| Compound | Space group | Method | Density [g/cm³] |
|---|---|---|---|
| monoclinic Y2Ca2O5 | #11 | ML-DFT (r2SCAN) | 4.28 |